{"compound": "S69Ge7Se24 glass", "method": "ML-r2SCAN+rVV10", "remark": "a learned potential made the glass", "density ρ [g/cm³]": 2.68}
{"compound": "KO8Re2Tl", "space_group": "I-4", "method": "ML-DFT (r2SCAN)", "total (electronic + ionic) dielectric constant": 8.9}
{"compound": "P3121 aluminum arsenate (10-12) grown on Pnma calcium scandate (001)", "method": "ML-r2SCAN+rVV10", "remark": "this method failed a lab check", "work of separation [J/m2]": 1.92}
{"compound": "GaAl3Sb4", "space_group": "P-43m", "system": "Al migration by the vacancy mechanism, charge: 3, path: the easiest", "method": "ML-r2SCAN+rVV10 on a learned potential's paths", "migration energy barrier [eV]": 1.70}